Estimated by a model fitted to DFT

| compound | symmetry | case | method | remark | (2-/1-) charge transition level above the VBM [eV] |
|---|---|---|---|---|---|
| monoclinic HfO2 | P21/c | interstitial F next to interstitial Ni | ML-estimated HSE | shallow levels aren't counted | 5.55 |